A fitted model's guesses for real and hypothetical materials (not first-principles results).

formula, space group, system, theory, result
NiZn2BeO4, I-42m, -, ML-r2SCAN, total infrared intensity 4816 km/mol
CaP2O6, P-31m, -, ML-r2SCAN, electron Frohlich coupling 2.3
Ti7NbCr8SnSb7O48, P42nm, calculated at 300 K, ML-r²SCAN+U, median speed (heat carriers) 4.1 km/s
AgH7C5O2, P21/c, -, ML-r2SCAN, strongest infrared line's intensity 496 km/mol
HfCo2Cu6, Pmmm, -, ML-r2SCAN, states at Fermi level 0.44 per eV per atom
C3H6IN3Au2, C2/c, -, ML-r²SCAN+rVV10, estimated band gap with spin-orbit coupling 1.8 eV
CsAgThSe3, Fd-3m, at 300 K, ML-r²SCAN+rVV10, isochoric heat capacity 1.3 MJ/(m³ K)
Tl2Pt5S6, P21/c, -, ML-r²SCAN + spin-orbit coupling, valence spin splitting coefficient α 0.000 eV Å
Ti3SiNi43Mo4, R3m, -, ML-r2SCAN, largest spin moment within a sphere 0.6 μB
Na2MnGa2(PO4)3, C2/c, -, ML-r²SCAN+U, volume 11 Å³ per atom
Ba2Pd2O7, C2/c, -, ML-r²SCAN+rVV10, highest plasma frequency 1.1 eV
ZnTi2O2(PO4)2, Fdd2, -, ML-r2SCAN, density 3.7 g/cm³
Y2Pt3ZnGa4, P-4m2, -, ML-r2SCAN, resistivity times mean free path along best axis 9 ×10⁻¹⁶ Ω m²
Pb2RhSbO6, P-1, -, ML-r2SCAN, net magnetic moment 0.00 μB per atom
Mn2LaO4, Imma, -, ML-r2SCAN, lead of parallel spins over the best other order -59 meV per magnetic atom
Cu8MnSn7(BO3)16, R-3, -, ML-r²SCAN+U, magnetisation 0.05 T